A fitted model's guesses for materials that may not exist (not calculations).

hexagonal Sc₃Mg₃Ge₂Ga (space group P-62m) | ML-r2SCAN | ρ0 × λ: 40.4 ×10⁻¹⁶ Ω m²
Cr12CuGa3 (space group Pmmm) | ML-r2SCAN | ρ0 × λ: 36.1 ×10⁻¹⁶ Ω m²
hexagonal Al₂₀I₂N₃O₁₅ (space group P6₃/mmc) | ML-r2SCAN | ρ0 × λ: 72 ×10⁻¹⁶ Ω m²
Au2ZnGa2 (space group P63/mmc) | ML-r2SCAN | ρ0 × λ: 10.8 ×10⁻¹⁶ Ω m²
monoclinic Ta₂CoP (space group P2₁/m) | ML-r2SCAN | ρ0 × λ: 17.0 ×10⁻¹⁶ Ω m²
orthorhombic Mg₄Pt₃Ga (space group Pmm2) | ML-r2SCAN | ρ0 × λ: 15.1 ×10⁻¹⁶ Ω m²
tetragonal Sn₄AsTe₃ (space group I4/mmm) | ML-r²SCAN+rVV10 | ρ0 × λ: 22.3 ×10⁻¹⁶ Ω m²
hexagonal Ti₅GaSi₃ (space group P6₃/mcm) | ML-r2SCAN | ρ0 × λ: 17.9 ×10⁻¹⁶ Ω m²
triclinic Sr₈Sc₃TiAg₈ (space group P1) | ML-r2SCAN | ρ0 × λ: 42.1 ×10⁻¹⁶ Ω m²
tetragonal Y₆Sb₅S (space group P4₂/m) | ML-r²SCAN+rVV10 | ρ0 × λ: 40.6 ×10⁻¹⁶ Ω m²
monoclinic Ba₂La₁₅Al₄B₈ (space group P2₁) | ML-r2SCAN | ρ0 × λ: 58.7 ×10⁻¹⁶ Ω m²
monoclinic Ca₂Ir₂Zn₃Ga (space group Cm) | ML-r2SCAN | ρ0 × λ: 18.8 ×10⁻¹⁶ Ω m²
trigonal HfFe₂P₂ (space group P-3m1) | ML-r2SCAN | ρ0 × λ: 19.5 ×10⁻¹⁶ Ω m²
Nb4FeC2 (space group Cmcm) | ML-r2SCAN | ρ0 × λ: 20.0 ×10⁻¹⁶ Ω m²
orthorhombic Cu₃Mg₄Te₁₂ (space group Immm) | ML-r²SCAN+U | ρ0 × λ: 34.2 ×10⁻¹⁶ Ω m²
orthorhombic Co₃Ta (space group Pmmn) | ML-r2SCAN | ρ0 × λ: 16.2 ×10⁻¹⁶ Ω m²
monoclinic Ag₃Pt₄Zn₂ (space group C2/m) | ML-r2SCAN | ρ0 × λ: 12.1 ×10⁻¹⁶ Ω m²
tetragonal Y₄Sc₄Ni₄Ge₉ (space group P4mm) | ML-r2SCAN | ρ0 × λ: 28.8 ×10⁻¹⁶ Ω m²
rhombohedral Mg₂Cd₄ZnSn (space group R-3m) | ML-r2SCAN | ρ0 × λ: 12.1 ×10⁻¹⁶ Ω m²
hexagonal Nb₄VN₅ (space group P6₃/mmc) | ML-r2SCAN | ρ0 × λ: 33.9 ×10⁻¹⁶ Ω m²
orthorhombic Ba₄La₁₂Ni₁₆Sn₂₉Sb₃ (space group Cmm2) | ML-r2SCAN | ρ0 × λ: 30.9 ×10⁻¹⁶ Ω m²
rhombohedral Ba₆PdPtAu₂ (space group R3) | ML-r2SCAN | ρ0 × λ: 51.8 ×10⁻¹⁶ Ω m²
tetragonal CoIr₂PdTa₄ (space group I4/mmm) | ML-r2SCAN | ρ0 × λ: 10.5 ×10⁻¹⁶ Ω m²
Y5ScCu4 (space group P4/mmm) | ML-r2SCAN | ρ0 × λ: 17.9 ×10⁻¹⁶ Ω m²